Rough figures, taken from calculations and perturbed at random

## α-quartz SiO$_2$ (No. 154), germanium–nitrogen defect pair (Ge$_{Si}$–N$_{O}$)
approximate hybrid DFT (HSE06) results
binding energy of the complex ((Ge$_{Si}$-N$_{O}$)$^{2+}$ formed from Ge$_{Si}^{0}$ + N$_{O}^{+}$ + h⁺, energy cost of separating the pair): 0.54 eV

## beta-Ga2O3 (C2/m), Li on Ga's site next to Sn on Ga's site
approximate hybrid DFT (HSE06) results
binding energy of the complex (Fermi level at the host's own trapped hole's level, energy cost of separating the pair): -0.21 eV